# ML estimates for known or invented materials

When P6₃/mmc PtSn(10-11) on R3m GeTe(11-20) is calculated with ML-r2SCAN+rVV10 with HSE06 band edges (remark: this method failed a lab check), the n-type Schottky barrier is 0.67 eV.
When the As_Se defect in monoclinic Mg₆SeO₅ in C2/m, monoclinic is calculated with ML-hybrid DFT (HSE06) (remark: further charges may be stable), the E(0/-) - E_VBM is 1.65 eV.
We ran ML-DFT (r2SCAN) on the interface between crystalline Mo₃Ni and amorphous HfSiO₄, with 7 interfacial O atoms per nm² (remark: a learned potential made the glass) and found that its unrelaxed work of separation is 1.30 J/m2.
When BaCaZr3Te8 in P-31c (at 300 K) is calculated with ML-r2SCAN+rVV10, the k_L (no isotope scattering) is 1.41 W m⁻¹ K⁻¹.